- cubic Ge(110) covered by cubic PtSn₂(110), coincidence cell 2: ML-r2SCAN+rVV10 (remark: this method failed a lab check) work of separation 1.5 J/m²
- TiCo₆Al₅ in Cmmm, no. 65: ML-DFT (r2SCAN) shear modulus 122 GPa
- NbSe in P-6m2, (0001) surface: ML-r2SCAN+rVV10 surface energy 1.1 J/m²
- LaInO₃(001) (orthorhombic perovskite type)–CoAl(110) interface: ML-r2SCAN+rVV10 (remark: this method failed a lab check) work of separation 2.1 J/m²